Crystal  Symmetry  Method  ion-clamped dielectric constant
Al2 Ba4 Ga6 O18 Te1  No. 19  ML-HSE06  3.2